Surrogate-model predictions

| formula | method | remark | interface separation energy [J m-2] |
|---|---|---|---|
| Pm$\bar{3}$m YMg (110) on a Pa$\bar{3}$ PdSb$_{2}$ (110) substrate | ML-predicted r²SCAN+rVV10 | - | 2.7 |
| P6$_{3}$/mmc La (0001) on a Cmcm HfGe$_{2}$ (001) substrate | ML-predicted r²SCAN+rVV10 | - | 2.52 |
| Fm$\bar{3}$m Co$_{2}$FeSi (110) on a R$\bar{3}$m LiPb (10$\bar{1}$1) substrate | ML-predicted r²SCAN+rVV10 | - | 1.87 |
| Pnnm Pd$_{2}$B (010) on a Fm$\bar{3}$m ThP (100) substrate | ML-predicted r²SCAN+rVV10 | - | 2.08 |
| Fm-3m Ag(111) on Pm-3m CoAl(100) | ML-predicted r²SCAN+rVV10 | - | 2.98 |
| P6$_{3}$/mmc Ta$_{2}$AlC (0001) on a Fddd SrN$_{6}$ (011) substrate | ML-predicted r²SCAN+rVV10 | this method failed a lab check: work of separation | 2.02 |
| P213 RhSi(100) on I4/mmm Ca4As2O(001) | ML-predicted r²SCAN+rVV10 | this method failed a lab check: work of separation | 1.9 |
| Pm-3m KMgH3(110) on P-4m2 InGaAs2(001) [zincblende (100)] | ML-predicted r²SCAN+rVV10 | - | 0.93 |
| Pbcn V$_{2}$C (010) on a Pm$\bar{3}$m MgAg (110) substrate | ML-predicted r²SCAN+rVV10 | - | 2.66 |
| I4/mcm Mo$_{2}$B (211) on a Fm$\bar{3}$m NdSb (100) substrate | ML-predicted r²SCAN+rVV10 | - | 2.2 |
| Pm$\bar{3}$n W (111) on a Fm$\bar{3}$m Ni (100) substrate | ML-predicted r²SCAN+rVV10 | - | 5 |
| Cmcm ZrSi$_{2}$ (021) on a P$\bar{6}$m2 MoP (0001) substrate | ML-predicted r²SCAN+rVV10 | - | 4.28 |